A machine-learned model estimated all of the following values to approximate the stated functional; they are not calculations or measurements. Some random noise has been added.

Note on a defect pair in InGaAs2 with a single Ba atom replacing In next to Mo at an interstitial site: binding energy (energy released when two neutral defects form a neutral pair) with ML-estimated HSE06 is 1.36 eV.
For a system consisting of a single Sr vacancy next to Mn substituting for Sr in tetragonal SrTiO3, the ML-estimated HSE06 neutral binding energy (referenced to the two isolated neutral defects, positive if pairing is favoured) is 2.6 eV.
In the ML-estimated HSE06 description of Mn substituting for Si next to a vacant Zr site in zircon, ZrSiO4, the pair stabilization energy (energy saved by combining two neutral defects into a neutral complex) is 3.2 eV.
Evaluating the defect-pair binding energy for Pt at an interstitial site and the Bi-on-As substitution in adjacent positions in the InGaAs2 (P-4m2) lattice (remark: all defects neutral) with ML-estimated HSE06 gives 0.23 eV.
Question: For a complex of H at a site normally held by Sb and a single Mo atom replacing Ga at nearest-neighbour separation in zinc-blende GaSb, what is the pair stabilization energy (energy saved by combining two neutral defects into a neutral complex) in ML-estimated HSE06? Answer: 1.9 eV.
The pair binding energy (neutral charge states, negative if unbound) that ML-estimated HSE06 assigns to a complex of a single Li atom replacing Sc and Ni at an interstitial site at nearest-neighbour separation in Sc2O3 is 5.98 eV.
ML-estimated HSE06 | one Pd atom in place of a host N atom directly beside the Hf-on-N substitution in orthorhombic Si2N2O | pairing energy (isolated neutral defects minus neutral pair, positive if bound) | 0.7 eV
Note that the ML-estimated HSE06 binding energy (cost of moving the two defects far apart, all species neutral) for interstitial Al adjacent to a single Cu interstitial in InP (F-43m) is about 0.6 eV.
If ML-estimated HSE06 is used for Mg at a site normally held by Ge in the first coordination shell of Zr at an interstitial site in quartz-type GeO2, the resulting neutral binding energy (referenced to the two isolated neutral defects, positive if pairing is favoured) is 7.94 eV.
The short answer is that the ML-estimated HSE06 defect-defect binding energy for In at a site normally held by Zn and one Co atom in an interstitial position side by side in ZnTe (F-43m) (remark: all defects neutral) is 0.6 eV.
Applied to Br at a site normally held by As and an extra Au atom between lattice sites in adjacent positions in the InGaAs2 lattice (remark: all defects neutral), ML-estimated HSE06 gives the defect-defect binding energy as about 0.81 eV.
Entry for Bi on the Mg sublattice and one P atom in place of a host Mg atom on neighbouring sites in MgO (Fm-3m): ML-estimated HSE06 defect-pair binding energy (all species neutral, positive for attraction) = 1.8 eV.
Next is Co on the B sublattice with Mg on the B sublattice as its nearest neighbour in bulk hexagonal BN, where ML-estimated HSE06 puts the binding energy (neutral pair relative to its separate neutral parts, positive if bound) at 1.19 eV.
[ML-estimated HSE06] The complex binding energy (sum of the two neutral formation energies minus that of the neutral pair) for CeO2 containing the Pt-on-Ce substitution and one O atom in an interstitial position as nearest neighbours is -0.1 eV.
According to ML-estimated HSE06, the pair stabilization energy (energy saved by combining two neutral defects into a neutral complex) for hexagonal La2O3 with a single Mn interstitial sitting right next to an interstitial Zn atom equals about 1.22 eV.
Method: ML-estimated HSE06; property: pair binding strength (energy by which the neutral pair lies below its separate neutral constituents); structure: a complex of substitutional Co on the Hf site and the O_i defect at nearest-neighbour separation in HfO2 (Pca21); value: 1.1 eV.
Q: What is the ML-estimated HSE06 pair stabilization energy (energy saved by combining two neutral defects into a neutral complex) for a pair of adjacent defects in SnO (P4/nmm) comprising Cl on the O sublattice and substitutional Si on the Sn site? A: about 0.7 eV.
In the case of a defect pair in zinc-blende AlAs with Mg occupying one Al site next to Be occupying one Al site, the binding energy (cost of moving the two defects far apart, all species neutral) from ML-estimated HSE06 is 0.4 eV.
